# Learned estimates of DFT results for materials that may not exist (not calculations)

Calculations on a Zr₄GaN₂(101̄3) slab in P6₃/mmc, #194 with ML-r2SCAN yield a work function φ of 3.61 eV.
Calculations on melt-quenched amorphous 62.6In₂O₃–37.4MgO (mol%) with ML-r2SCAN (remark: a learned potential made the glass) yield a static dielectric constant of 14.8.
With ML-r2SCAN, we obtain for the crystalline Os₃HfC₄/ZrO₂ interface (remark: a learned potential made the glass; this method failed a lab check) an effective work function of the metal on the dielectric of 4.21 eV.
Calculations on the GdB₂–AlGaN₂(101̄0) interface with ML-r2SCAN yield a specific interfacial energy of 0.83 J/m2.
Calculations on Ba₂CaHf₉Sn₃O₂₇ in P6̄c2, #188 with ML-r2SCAN yield a direction-averaged coefficient of linear thermal expansion (CLTE) at 300 K of 6.4 10⁻⁶/K.
With ML-HSE06, we obtain for Cu2PO4 in P-1 an electronic dielectric constant of 3.82.
With ML-r2SCAN+rVV10, we obtain for Ge₂Te₂AsP in P1, #1 a predicted electronic band gap of 0.18 eV.
With ML-r2SCAN, we obtain for a Cd₃HfRu₂O₉(213̄0) slab in P6₃/mmc, #194 an E_surf of 1.31 J/m2.
With ML-HSE06, we obtain for AlVO₄ in I4̄2d, #122 a predicted electronic band gap of 5.09 eV.
With ML-HSE06 + SOC, we obtain for the junction between GaAs₁₋ₓSbₓ (x = 0.75) and GaSb (substrate: GaAs(001)) (remark: this method failed a lab check) a valence band offset (GaAs₀.₂₅Sb₀.₇₅ relative to GaSb) of -0.22 eV.
Calculations on Y₁₁Ta₅O₂₈ in Pm, #6 with ML-r2SCAN and HSE06 yield a low-frequency dielectric constant of 22.2.
Calculations on the largely disordered PtIn/Al₂O₃ interface, interfacial oxygen 2 nm⁻² with ML-r2SCAN (remark: a learned potential made the glass) yield a work per unit area to separate the interface without relaxation of 2.00 J/m2.
With ML-r2SCAN, we obtain for a dilute solid solution of silver in Pt an enthalpy of dissolution of the solute from its elemental form of 0.06 eV.
Calculations on β-Al0.5In0.5GaO3/β-Al1.25Ga0.75O3 on β-Ga2O3(001) with an ML model of a dielectric-dependent hybrid + SOC (remark: this method failed a lab check) yield a conduction band offset (β-Al₁.₂₅Ga₀.₇₅O₃ relative to β-Al₀.₅In₀.₅GaO₃) of 1.12 eV.
Calculations on a BaSrAg₂(100) slab in Fm3̄m, #225 with ML-r2SCAN yield a work function φ of 3.05 eV.
With ML-r2SCAN+rVV10, we obtain for a pair of Dy_Sb and Sb_Dy antisite defects in Dy₈Ga₂CoSbS₁₈ in Aea2, #41 (charge: 0) a swap energy ΔE_swap for two nearby atoms of 0.78 eV.